Surrogate-model predictions

compound	space group	system	method	migration barrier [eV]
SiC	P63mc	Ti_i migration, 4H, charge state 0	ML-r2SCAN	2.73